Neither calculated nor measured, every value below is a machine-learned model's estimate of what the named method would find. Some random noise has been added.

If you need the binding energy of the complex (> 0 is attractive) for neutral defects for the complex formed by a Mg substitutional and a Mg substitutional in diamond cubic silicon (Fd-3m), ML-predicted HSE06 gives about 1.7 eV.
Entry for the tantalum interstitial attached to a single Sn3V defect in diamond cubic Si (Fd-3m): ML-predicted HSE06 attachment energy (one extra neutral interstitial joining a neutral cluster, positive if bound) = 2.0 eV.
The binding energy (positive means attraction) for neutral pair from neutral constituents that ML-predicted HSE06 assigns to a vacancy of Zn next to Mn on Zn's site in InGaZnO4 (P2/m, an ordered alloy) is 3.14 eV.
According to ML-predicted r²SCAN, the interfacial work of separation (both surfaces relaxed, impurity retained by the one that binds it more strongly) for B-terminated TiB2(0001) coated with Ir(111), with 7.2e14 chlorine atoms per square centimetre at the boundary (remark: not checked against measurements) equals 0.04 J m⁻².
